Approximate values from a learned model for known or invented materials.

We ran ML-DFT-r2SCAN on Ga3Fe3CoSiNi [P213, no. 198] and found that its estimated band gap Eg is 0.00 eV.
We ran ML-DFT-r2SCAN on Ca7MgZn8O16(11-1) [Cm, no. 8] and found that its surface energy is 1.09 J m⁻².